Machine-learning estimates, not calculations

rhombohedral LaAlO3 [R-3c], Na on La's site next to a vacancy of La; estimated DFT-HSE06; binding energy for Na(La) (q = -2) + V(La) (q = -2) ⇌ (Na(La)-V(La)) (q = -4) (> 0 is attractive) -0.25 eV
diamond (C), complex formed by the manganese interstitial and the carbon self-interstitial; surrogate DFT-HSE06; binding energy for C(i) (q = 0) + Mn(i) (q = 0) ⇌ (C(i)-Mn(i)) (q = 0) (> 0 is attractive) 5.68 eV
Si, complex formed by palladium at a substitutional site and nitrogen at a substitutional site; estimated DFT-HSE06; binding energy for n-type limit, EF = Ec (> 0 is attractive) 1.56 eV
monoclinic HfO2 [P2_1/c], complex formed by the potassium interstitial and substitutional titanium on the hafnium site; estimated DFT-HSE06; binding energy for Ti(Hf) (q = -1) + K(i) (q = +1) ⇌ (Ti(Hf)-K(i)) (q = 0) (> 0 is attractive) 0.77 eV